{"compound": "shcherbinaite-type V₂O₅(001) covered by Pd(111)", "method": "ML-r²SCAN+rVV10 with HSE06 band edges", "Schottky barrier height for electrons [eV]": 0.54}
{"compound": "Ti-terminated orthorhombic perovskite-type CaTiO₃(010) covered by Pd(001)", "method": "ML-r²SCAN+rVV10 with HSE06 band edges", "Schottky barrier height for electrons [eV]": 1.00}
{"compound": "Na(110) on ZnF2(100) (rutile structure)", "method": "ML-r²SCAN+rVV10 with HSE06 band edges", "Schottky barrier height for electrons [eV]": 0.28}
{"compound": "Bi(0001) on SiO2(101) (α-cristobalite structure)", "method": "ML-r²SCAN+rVV10 with HSE06 band edges", "Schottky barrier height for electrons [eV]": 3.53}